These calculated values have been blurred a little, so none is exact

Crystal	Symmetry	System	Theory	Remark	Result
wurtzite AlN	-	Mg on the Al sublattice and substitutional C on the N site side by side	approximate HSE06	C_N–Mg_Al(+4) can rearrange into a lower defect; C_N–Mg_Al(+4) may not be converged; C_N(+4) may not be converged	binding energy of the complex formed via C_N(+4) + Mg_Al(0) → C_N–Mg_Al(+4) 2.91 eV
HfSiO4	I41/amd	F_O-Ti_Hf pair	approximate HSE06	-	binding energy (positive if they attract) (between neutral defects) 3.29 eV
monoclinic ZrO2	P21/c	first-neighbour pair formed by a single Cl atom replacing O and an empty O lattice site	approximate HSE06	-	binding energy (positive if they attract) (Cl_O(+1) + v_O(0) → Cl_O–v_O(+1)) 0.03 eV
silicon	-	Se_Si substitutional defect directly beside interstitial N	approximate HSE06	-	complex binding energy with E_F at the conduction band's bottom 1.52 eV
ferroelectric orthorhombic HfO2	-	complex of C substituting for O and Mg at a Hf site	approximate HSE06	-	binding energy of the pair in charge state -1 1.17 eV
zinc-blende ZnSe	F-43m	extra H atom between lattice sites with H at an interstitial site as its nearest neighbour	approximate HSE06	-	binding energy (attraction positive) for H_i(+1) + H_i(+1) → H_i–H_i(+2) -0.22 eV
4H-SiC	P63mc	Ga on Si's site next to Mg on Si's site	approximate HSE06	-	binding energy (positive if they attract) (Ga_Si(-1) + Mg_Si(0) → Ga_Si–Mg_Si(-1)) 0.18 eV
HfZrO4	Pc	nearest-neighbor pair of a Sc_Hf substitution and carbon in place of one oxygen atom, an ordered alloy	approximate HSE06	-	binding energy (positive if they attract) (C_O(-2) + Sc_Hf(-1) → C_O–Sc_Hf(-3)) -0.58 eV
β-Si3N4	-	P in place of one Si atom beside a C_N substitution	approximate HSE06	-	charge-conserving binding energy for C_N(-1) + P_Si(+1) → C_N–P_Si(0) 1.39 eV
zincite (ZnO)	-	Li on Zn's site next to a vacancy of Zn	approximate HSE06	Li_Zn–v_Zn(+1) can rearrange into a lower defect; a level of Li_Zn(0) may be missing; Li_Zn probably holds its hole too weakly here	defect-pair binding energy for Li_Zn(0) + v_Zn(+1) → Li_Zn–v_Zn(+1) 0.82 eV
bixbyite In2O3	-	Mo_In-O_i complex	approximate HSE06	-	binding energy with the Fermi level at the host's own trapped hole's level -1.15 eV
tetragonal SrTiO3	-	complex of La at a site normally held by Sr and an interstitial H atom at nearest-neighbour separation	approximate HSE06	sensitive to the host's soft mode; the perfect host can distort, which the reference lacks	binding energy (positive if they attract) (Fermi level at the conduction band's bottom) -0.19 eV
diamond	-	one Mg atom in place of a host C atom with one Sn atom in place of a host C atom as its nearest neighbour	approximate HSE06	-	binding energy (positive if they attract) (Mg_C(+1) + Sn_C(0) + h⁺ → Mg_C–Sn_C(+2)) 4.58 eV
crystalline InGaZnO4, with Ga and Zn ordered in rows	-	Sn on the Ga sublattice next to the Ga monovacancy	approximate HSE06	the host may rearrange around v_Ga(0); v_Ga can rearrange into a lower defect	complex binding energy with E_F at mid-gap 0.71 eV
zinc-blende GaSb	-	Be_Ga-H_i complex	approximate HSE06	the host may rearrange around H_i(-1)	binding energy evaluated at the conduction band's bottom 0.52 eV
hexagonal BN	-	complex of Al at a B site and Mg on the B site	approximate HSE06	Al_B–Mg_B(+1) has rearranged away from the named sites	binding energy of the pair in charge state +1 0.73 eV
wurtzite BeO	-	V_Be-V_Be pair	approximate HSE06	v_Be–v_Be(-3) may not be converged; v_Be–v_Be can rearrange into a lower defect	binding energy (positive if they attract) (v_Be(-2) + v_Be(-1) → v_Be–v_Be(-3)) -0.15 eV
diamond-cubic Ge	Fd-3m	phosphorus atom occupying a germanium site next to phosphorus replacing a germanium atom	approximate HSE06	-	binding energy when E_F lies at the conduction band's bottom 0.46 eV
wurtzite GaN	-	arsenic on the nitrogen site next to a Fe_Ga substitution	approximate HSE06	-	binding energy evaluated at the valence band's top 0.98 eV
molybdenite (MoS2)	P63/mmc	Se_S-H_i complex	approximate HSE06	-	binding energy (positive if they attract) (Fermi level at mid-gap) 0.15 eV
monoclinic Ga2O3	-	substitutional Ca on the Ga sublattice next to a Ge atom occupying a Ga site	approximate HSE06	-	binding energy of the pair in charge state +1 -0.05 eV
zinc-blende GaP	-	vacancy on the Ga sublattice immediately neighbouring substitutional Zn on the Ga site	approximate HSE06	Zn_Ga–v_Ga(0) can rearrange into a lower defect; the host may rearrange around Zn_Ga–v_Ga(0); Zn_Ga–v_Ga can rearrange into a lower defect; v_Ga can rearrange into a lower defect	binding energy (Fermi level at the valence band's top) 0.75 eV
zinc-blende GaAs	-	C occupying one As site with substitutional Te on the As site as its nearest neighbour	approximate HSE06	-	binding energy with the Fermi level at mid-gap 0.31 eV
zinc-blende SiGe	F-43m	nearest-neighbor pair of Ga in place of one Si atom and B at a Si site, an ordered alloy	approximate HSE06	B_Si–Ga_Si(-2) can rearrange into a lower defect; B_Si(-1) can rearrange into a lower defect	binding energy in the neutral charge state 0.13 eV
rock-salt MgO	-	boron substituting for magnesium next to substitutional sodium on the magnesium sublattice	approximate HSE06	-	energy gain upon B_Mg(0) + Na_Mg(-1) → B_Mg–Na_Mg(-1) 0.87 eV
θ-Al2O3	C2/m	Si_Al-H_i complex	approximate HSE06	-	stabilization energy of the pair in Si_Al(+1) + H_i(-1) → Si_Al–H_i(0) 1.55 eV
cubic Y2O3	-	V_Y-H_i pair	approximate HSE06	-	E_B (neutral) 4.45 eV
zinc-blende ZnS	-	H atom at an interstitial site beside a Cl atom occupying a S site	approximate HSE06	-	binding energy in the neutral charge state 2.22 eV
hexagonal La2O3	P-3m1	complex of the La monovacancy and the Al_La substitutional defect at nearest-neighbour separation	approximate HSE06	the host may rearrange around Al_La–v_La(0); Al_La–v_La can rearrange into a lower defect; the host may rearrange around v_La(0)	binding energy of the complex formed via Al_La(0) + v_La(0) → Al_La–v_La(0) 0.56 eV
2H-WS2	-	single Nb atom replacing W and N occupying one S site side by side	approximate HSE06	-	binding energy for E_F pinned at the conduction band's bottom -0.56 eV
zircon-type ZrSiO4	-	N substituting for O next to Y on the Zr site	approximate HSE06	-	binding energy for all-neutral constituents 0.84 eV
zinc-blende AlAs	-	complex of Te occupying one As site and O occupying one As site at nearest-neighbour separation	approximate HSE06	the host may rearrange around O_As–Te_As(0)	energy gain upon O_As(-1) + Te_As(+1) → O_As–Te_As(0) 0.76 eV